ML estimates for known or invented materials.

## beta-BaZn2P2
ML-r²SCAN results
remark: without LO-TO splitting
maximum zone-center phonon frequency (no LO-TO splitting): 298 cm^-1

## B5 Ca1 Na1 O9 in P21/c
ML-HSE06 results
static relative permittivity: 6.11

## C12H15Cl3NTi5P in P21
ML-r2SCAN+rVV10 results
effective mass (holes): 10.4 mₑ

## F6 Hg3 S2 Ti1 in P-3m1
ML-r2SCAN+rVV10 results
G: 14.6 GPa

## Ga1 In1 Ni1 Sb3 Sr2 in P3m1
ML-r²SCAN results
G: 25.6 GPa

## Br8 Ge2 Mn1 Sn1 in P-1
ML-r2SCAN+U+rVV10 results
effective mass (holes): 1.45 mₑ

## GaAs0.5625Sb0.4375/In0.375Ga0.625As on InP(001)
ML-HSE06 with spin–orbit coupling results
remark: this method failed a lab check
conduction-band edge of In0.375Ga0.625As above that of GaAs0.5625Sb0.4375: -0.40 eV

## melt-quenched amorphous Ta0.58Pb0.23Si0.1Sc0.09O2.015
ML-r2SCAN+rVV10 results
remark: a learned potential made the glass
Young's modulus (Y): 68 GPa

## hexagonal YB2 (10-11) on top of rhombohedral KPrS2 (0001)
ML-r2SCAN+rVV10 results
remark: this method failed a lab check
separation work: 0.29 J m⁻²

## Rb2LaPu3O12 in C2
ML-r²SCAN results
effective mass (holes): 10.1 mₑ

## melt-quenched amorphous aluminum magnesium oxynitride (Mg/(Al+Mg) = 0.5, N/(N+O) = 0.36)
ML-r²SCAN results
remark: a learned potential made the glass
static relative permittivity: 9.9

## Ba2FeAuP2 in P-6m2
ML-HSE06 results
predicted energy band gap: 0.00 eV

## ordered Zr0.5Ti4.5V7Fe3B6W2 in Pm
ML-r²SCAN results
bulk modulus K: 218 GPa

## Cl3 F3 Li1 Na1 Ru1 in C2/m
ML-r²SCAN results
bulk modulus K: 23.9 GPa

## Co1 O6 Sb1 Sr2 in C2/m
ML-HSE06 results
ε∞: 4.59

## Al(111) on O-ended PtCoO2(01−11) (delafossite structure)
ML-r2SCAN+rVV10 results
remark: this method failed a lab check
ideal work of separation (W_sep): 3.03 J m⁻²